Neural-network predictions for possibly hypothetical materials

We ran ML-r²SCAN, without spin-orbit coupling, over all directions on monoclinic Mg3Zn2Cd5S10 [C2, No. 5] and found that its mean electron effective mass is 0.227 m_e.
When Sc7Pd2Ta2 [P-3m1] is calculated with ML-DFT-r2SCAN, the plasma frequency is 2.13 eV.
When triclinic Ta5NbFeSb6Os3Ru2 [P-1, No. 2] is calculated with ML-DFT-r2SCAN, the hole mass is 1.34 m_e.
We ran ML-r²SCAN+rVV10 on monolayer α-In2Se3 (tetrahedral In down) on Co(0001) and found that its unrelaxed work of separation is 2.00 J/m².